Surrogate-model predictions

## 4H-SiC, nearest-neighbor pair of a Ti atom occupying a Si site and a Ti_Si substitution
ML-HSE06 results
remark: shallow levels aren't counted
transition level for 0/-1 relative to the VBM: 2.85 eV

## monoclinic HfO2, Cu interstitial next to interstitial F
estimated HSE06 results
remark: shallow levels aren't counted
energy of the +2/+1 transition above the valence band top: 0.99 eV